At the ML-r²SCAN+U+rVV10 level, the (01-12) Ni6FeO7 surface (#148) shows an IP of 4.6 eV.
According to ML-r²SCAN, the (001) Cs2Ag2ZrSe4 surface (#132) has an IP of 2.5 eV.
According to ML-r²SCAN+rVV10, the (111) surface of Li3P (Fm-3m) has an IP of 2.9 eV.
According to ML-r²SCAN+rVV10, the (10-1) K2TiS3 surface (#12) has an IP of 4.9 eV.
At the ML-r²SCAN level, the (11-20) Sn2AlNbO6 surface (#225) shows an IP of 5.9 eV.
According to ML-r²SCAN+rVV10, the (101) BaIn2Cl6 surface (#84) has an IP of 6.8 eV.
At the ML-r²SCAN level, the (10-1) Li2Se2O5 surface (#15) shows an IP of 6.5 eV.
At the ML-r²SCAN level, the (10-11) surface of Sc6Ga12TeW2O36 (R-3) shows an IP of 7.1 eV.
According to ML-r²SCAN+rVV10, the (111) surface of ZnF2 (Pa-3) has an IP of 8.7 eV.
According to ML-r²SCAN+rVV10, the (110) SrCaYRuO6 surface (#7) has an IP of 4.3 eV.
According to ML-r²SCAN+rVV10, the (111) CsSbO3 surface (#15) has an IP of 5.4 eV.
According to ML-r²SCAN+rVV10, the (010) In10Bi5Sb9S9 surface (#8) has an IP of 5.0 eV.
At the ML-r²SCAN level, the (01-12) PbV(PO4)3 surface (#148) shows an IP of 8.5 eV.
According to ML-r²SCAN+rVV10, the (111) Sr3N2 surface (#206) has an IP of 2.1 eV.
At the ML-r²SCAN level, the (20-21) facet of BaYO(BO3) (#174) shows an IP of 4.7 eV.
According to ML-r²SCAN+rVV10, the (001) surface of HgCdTe2 (P-4m2) has an IP of 5.4 eV.
At the ML-r²SCAN level, the (010) MgGa2SnAs4 surface (#7) shows an IP of 5.2 eV.
At the ML-r²SCAN level, the (210) K2TiSi6O15 surface (#198) shows an IP of 5.7 eV.
According to ML-r²SCAN, the (101) ZrSi3O8 surface (#59) has an IP of 7.6 eV.
At the ML-r²SCAN level, the (10-10) ordered Ba0.5Sr0.5Au2O2 surface (#185) shows an IP of 4.5 eV.
At the ML-r²SCAN level, the (0001) CaAlNpO6 surface (#163) shows an IP of 6.6 eV.
According to ML-r²SCAN+rVV10, the (100) surface of GaAl4N5 (I-4) has an IP of 5.5 eV.
According to ML-r²SCAN, the (010) B2O3 surface (#7) has an IP of 8.5 eV.
According to ML-r²SCAN+U, the (001) ordered Na1.5Li1.5FeO3 surface (#62) has an IP of 3.6 eV.
According to ML-r²SCAN, the (101) surface of BaTe2 (I4/mcm) has an IP of 4.3 eV.
At the ML-r²SCAN+rVV10 level, the (021) ordered ZnAs0.5P0.5 surface (#19) shows an IP of 4.9 eV.
According to ML-r²SCAN+rVV10, the (100) GeO2 surface (#122) has an IP of 8.6 eV.
According to ML-r²SCAN, the (010) LaSc3O6 surface (#7) has an IP of 5.7 eV.
At the ML-r²SCAN+U level, the (01-12) BaMnF6 surface (#148) shows an IP of 9.2 eV.
According to ML-r²SCAN+rVV10, the (001) surface of La2SnO5 (P21/c) has an IP of 5.7 eV.
According to ML-r²SCAN+rVV10, the (021) Ca7V2SnPo7 surface (#1) has an IP of 3.8 eV.
At the ML-r²SCAN level, the (110) Tl2HgSiSe4 surface (#121) shows an IP of 4.7 eV.